Ca2SF2 (P42/nmc, no. 137) was studied in ML-r²SCAN, where its m_e* (∥ ab) equals 0.65 mₑ.

Within ML-r²SCAN, AlCd2AgS4 (I-42m, no. 121) is found to have a m_e* (∥ ab) of 0.205 mₑ.

Within ML-r²SCAN, CsPb3ScO6 (R-3c) is found to have a m_e* (∥ ab) of 1.23 mₑ.

Ag3TaO4 (P4122) was studied in ML-r²SCAN, where its m_e* (∥ ab) equals 0.74 mₑ.

ScTa3O6 (P6322) was studied in ML-r²SCAN, where its m_e* (∥ ab) equals 2.46 mₑ.

Within ML-r2SCAN+rVV10, PaAl2NaS6 (R3, no. 146) is found to have a m_e* (∥ ab) of 19.3 mₑ.

WCuO4 (I41/a) was studied in ML-r²SCAN, where its m_e* (∥ ab) equals 4.4 mₑ.

Within ML-r²SCAN, Ag2TlPO4 (I-42m, no. 121) is found to have a m_e* (∥ ab) of 0.57 mₑ.

Within ML-r²SCAN, C8H24N4P4 (I41/a, no. 88) is found to have a m_e* (∥ ab) of 0.96 mₑ.

AgFrS (P4/nmm, no. 129) was studied in ML-r2SCAN+rVV10, where its m_e* (∥ ab) equals 0.222 mₑ.

Mg3GeI8 (R-3m, no. 166) was studied in ML-r2SCAN+rVV10, where its m_e* (∥ ab) equals 0.43 mₑ.

CrSiSe3 (R-3, no. 148) was studied in ML-r2SCAN+rVV10, where its m_e* (∥ ab) equals 0.63 mₑ.

Rb8I4H3Cl (R-3m, no. 166) was studied in ML-r2SCAN+rVV10, where its m_e* (∥ ab) equals 0.55 mₑ.

MgEuO2H2Cl2 (P3m1, no. 156) was studied in ML-r²SCAN, where its m_e* (∥ ab) equals 0.39 mₑ.

Within ML-r2SCAN+rVV10, In2NaSbTe2 (I-4m2, no. 119) is found to have a m_e* (∥ ab) of 0.068 mₑ.

BiSrAsO6 (P312, no. 149) was studied in ML-r²SCAN, where its m_e* (∥ ab) equals 0.46 mₑ.

TaGdNaKO5 (P4/nmm, no. 129) was studied in ML-r²SCAN, where its m_e* (∥ ab) equals 0.74 mₑ.

Within ML-r2SCAN+rVV10, ZrBa3Se5 (I4/mcm, no. 140) is found to have a m_e* (∥ ab) of 1.64 mₑ.

Within ML-r²SCAN, NbLi6RbO6 (R-3m, no. 166) is found to have a m_e* (∥ ab) of 4.6 mₑ.

KLi7RhICl14 (R-3) was studied in ML-r2SCAN+rVV10, where its m_e* (∥ ab) equals 7.8 mₑ.

La9Al5S21 (R3) was studied in ML-r²SCAN, where its m_e* (∥ ab) equals 6.5 mₑ.

Within ML-r2SCAN+U, VGa2F6 (P42/mnm, no. 136) is found to have a m_e* (∥ ab) of 0.76 mₑ.

W2OS3 (P3m1, no. 156) was studied in ML-r2SCAN+rVV10, where its m_e* (∥ ab) equals 0.47 mₑ.

Within ML-r2SCAN+rVV10, Cs3Sb (P63/mmc) is found to have a m_e* (∥ ab) of 0.231 mₑ.

Within ML-r2SCAN+rVV10, Rb2CsP (P63/mmc) is found to have a m_e* (∥ ab) of 0.213 mₑ.

Within ML-r2SCAN+rVV10, MnFrAs (P4/nmm, no. 129) is found to have a m_e* (∥ ab) of 0.31 mₑ.

Within ML-r²SCAN, ZrK2As2O6 (P-3m1, no. 164) is found to have a m_e* (∥ ab) of 0.88 mₑ.

Lu2MoO6 (I41/acd) was studied in ML-r²SCAN, where its m_e* (∥ ab) equals 3.8 mₑ.

CrTiSrO6 (P-31c) was studied in ML-r2SCAN+U, where its m_e* (∥ ab) equals 3.4 mₑ.

NH6AsO4 (P43) was studied in ML-r²SCAN, where its m_e* (∥ ab) equals 0.58 mₑ.

Within ML-r²SCAN, AlRbPH (P63mc, no. 186) is found to have a m_e* (∥ ab) of 0.35 mₑ.

Within ML-r²SCAN, CrGaSc2S6 (R3, no. 146) is found to have a m_e* (∥ ab) of 1.41 mₑ.